Calculated results with some random noise added

At the approximate HSE06 hybrid DFT level, a C_Ga-C_N pair in wurtzite gallium nitride (P6_3mc) shows a binding energy (isolated defects minus complex) for C_Ga[+1] + C_N[0] -> (C_Ga-C_N)[+1] of 2.3 eV.